Rough figures, taken from calculations and perturbed at random

Formula & Space group & Case & Functional & Remark & Eb for P_Se^{0} + V_W^{0} ⇌ (P_Se-V_W)^{0} (positive = bound) [eV] \\
\hline
2H-WSe2 & P6_3/mmc & phosphorus at the selenium position complexed with the tungsten vacancy & approximate HSE06 & P_Se–v_W(0) can rearrange into a lower defect; P_Se–v_W can rearrange into a lower defect & 1.03 \\